Values estimated by a neural network for materials that may not exist (not simulated directly).

Q: What does ML-r2SCAN give for SiO2/HfO2 (amorphous, oxide dipole layer with In/Nb = 50/50) (remark: a learned potential made the glass; this method failed a lab check; the HfO2 is largely crystalline)?
A: The ΔV_T is -0.139 V.